This document contains no calculations or measurements, only machine-learned estimates of what each named method would give. Some random noise has been added.

Question: For a complex of Au incorporated on the Si sublattice and P incorporated on the Si sublattice in zinc-blende Si0.5Ge0.5 (long-range-ordered alloy), what is the complex binding energy for neutral pair from neutral constituents (> 0 is attractive) in ML-estimated HSE06? Answer: about 1.4 eV.
Method: ML-estimated r2SCAN; property: minimum segregation energy (interface minus semiconductor interior, at the most favourable site); structure: bismuth on a host lattice site at the interface of Si (100) with an overlayer of Zr$_{0.9}$Y$_{0.1}$O$_{1.95}$ (remark: an idealized interface; a learned potential made the glass); value: -1.0 eV.
Our ML-estimated HSE06 estimate of the full dissociation energy (cost of separating the cluster into a vacancy and individual dopants, all neutral) for the AlBe3V cluster in diamond-cubic Ge (Fd-3m) is about 1.6 eV.
What does ML-estimated r²SCAN+rVV10 give for the relaxed film-substrate work of separation of the W (110)-on-Ta-terminated TaN (10-12) (tungsten carbide type) interface carrying hydrogen impurities at 3.5e14 cm⁻² (remark: this method has passed no lab check, and failed one on pairs that react)? 4.0 J m-2.
The short answer is that the ML-estimated HSE06 pair binding energy (neutral defects, > 0 is attractive) for tin at a substitutional site next to tin at a substitutional site in diamond cubic elemental silicon is -0.1 eV.
The ML-estimated r²SCAN+rVV10 number for the film-substrate work of separation (including relaxation, with the impurity remaining on the surface where it is more stable) of the Cu (111)/ilmenite-structured ZnTiO$_{3}$ (0001) interface with 10.5 atoms/nm² of carbon (remark: this method failed a lab check: a work of adhesion's change between two substrates) is about 0.7 J m-2.
Applied to the Cd-Be pair (Cd_Si–Be_Si) in zinc-blende SiC, ML-estimated HSE06 gives the binding energy (positive if they attract) (between neutral defects) as 1.1 eV.
We consider the Zn$_\text{Si}$-N$_\text{Si}$ complex in diamond cubic Si, for which the ML-estimated HSE06 association energy (energy cost of separating the pair) for neutral defects is 2.1 eV.
